Machine-learning estimates, not calculations

We ran ML-predicted r2SCAN+rVV10 on the LaGaO3(010)–Pb(001) interface (remark: this method failed a lab check: a work of adhesion's change between two substrates) and found that its reversible work per unit area to separate the interface into two free surfaces is 1.18 J m-2.
When the WO2(111)–Ni(111) interface is calculated with ML-predicted r2SCAN+rVV10 (remark: this method has passed no lab check, and failed one on pairs that react), the reversible work per unit area to separate the interface into two free surfaces is 2.19 J m-2.
We ran ML-predicted r2SCAN+rVV10 on a Hf3Ge(110) [P4_2/n]/MgO2H2(0001) [P-3m1] junction (remark: this method failed a lab check: work of separation) and found that its work per unit area to separate the interface into two free surfaces is 1.03 J m-2.
We ran ML-predicted r2SCAN+rVV10 on Im-3m Fe(110) on P63/mmc Be(0001) and found that its work per unit area to separate the interface into two free surfaces is 4.83 J m-2.
When a Ca3WO6(010) [P2_1/c]/InSb(110) [F-43m] junction is calculated with ML-predicted r2SCAN+rVV10, the work per unit area to separate the interface into two free surfaces is 0.73 J m-2.
We ran ML-predicted r2SCAN+rVV10 on Fm-3m ScS(100) on I4/mmm Y2BiO2(001) and found that its work per unit area to separate the interface into two free surfaces is 1.49 J m-2.
We ran ML-predicted r2SCAN+rVV10 on Fm-3m Pd(111) on F-43m CuI(110) (remark: this method failed a lab check: work of separation) and found that its work per unit area to separate the interface into two free surfaces is 1.36 J m-2.
We ran ML-predicted r2SCAN+rVV10 on a CrSb(10-10) [P6_3/mmc]/ThCl4(001) [I4_1/amd] junction (remark: this method failed a lab check: work of separation) and found that its work per unit area to separate the interface into two free surfaces is 0.27 J m-2.
When a Ti5Al2C3(0001) [R-3m]/CdSiAs2(110) [I-42d] junction is calculated with ML-predicted r2SCAN+rVV10 (remark: this method failed a lab check: work of separation), the work per unit area to separate the interface into two free surfaces is 3.01 J m-2.
We ran ML-predicted r2SCAN+rVV10 on a PtS(001) [P4_2/mmc]/Ba2OTe(001) [P4/nmm] junction and found that its work per unit area to separate the interface into two free surfaces is 0.48 J m-2.
We ran ML-predicted r2SCAN+rVV10 on P63/mmc Nb2GaC(10-10) on Pm-3m SrHg(110) and found that its work per unit area to separate the interface into two free surfaces is 1.5 J m-2.
We ran ML-predicted r2SCAN+rVV10 on an IrSi(101) [Pnma]/YH2(111) [Fm-3m] junction and found that its work per unit area to separate the interface into two free surfaces is 2.35 J m-2.
When Pm-3n Nb3Au(111) on Pm-3m PdCu3(100) is calculated with ML-predicted r2SCAN+rVV10, the work per unit area to separate the interface into two free surfaces is 3.64 J m-2.
We ran ML-predicted r2SCAN+rVV10 on a TbAs(100) [Fm-3m]/ZnSe(110) [F-43m] junction (remark: this method failed a lab check: work of separation) and found that its work per unit area to separate the interface into two free surfaces is 0.56 J m-2.
When a BN(0001) [P6_3/mmc]/K2O(110) [Fm-3m] junction is calculated with ML-predicted r2SCAN+rVV10, the work per unit area to separate the interface into two free surfaces is 0.28 J m-2.
We ran ML-predicted r2SCAN+rVV10 on an InBi(001) [P4/nmm]/VN(100) [Fm-3m] junction and found that its work per unit area to separate the interface into two free surfaces is 0.65 J m-2.
We ran ML-predicted r2SCAN+rVV10 on Pnma Cr3C2(001) on Ibam SiS2(010) (remark: this method failed a lab check: work of separation) and found that its work per unit area to separate the interface into two free surfaces is 1.74 J m-2.
We ran ML-predicted r2SCAN+rVV10 on a Zr3AlN(001) [Cmcm]/NiSi2(111) [Fm-3m] junction and found that its work per unit area to separate the interface into two free surfaces is 2.87 J m-2.
When a CdS(10-10) [P6_3mc]/HgCdO2(100) [C2/m] junction is calculated with ML-predicted r2SCAN+rVV10, the work per unit area to separate the interface into two free surfaces is 0.63 J m-2.
When a HfGe2(001) [Cmcm]/Gd2BiO2(001) [I4/mmm] junction is calculated with ML-predicted r2SCAN+rVV10, the work per unit area to separate the interface into two free surfaces is 2.21 J m-2.
When a Ba2Nb5O9(001) [P4/mmm]/AgGaS2(101) [I-42d] junction is calculated with ML-predicted r2SCAN+rVV10 (remark: this method failed a lab check: work of separation), the work per unit area to separate the interface into two free surfaces is 1.12 J m-2.
When a NiS(02-21) [R3m]/Mg(0001) [P6_3/mmc] junction is calculated with ML-predicted r2SCAN+rVV10, the work per unit area to separate the interface into two free surfaces is 1.76 J m-2.
When a PtAl(110) [P2_13]/Li(110) [Im-3m] junction is calculated with ML-predicted r2SCAN+rVV10, the work per unit area to separate the interface into two free surfaces is 2.68 J m-2.
We ran ML-predicted r2SCAN+rVV10 on P63/mmc AlTi4N3(0001) on Pmn21 Cu2CdSiS4(110) (remark: this method failed a lab check: work of separation) and found that its work per unit area to separate the interface into two free surfaces is 2.78 J m-2.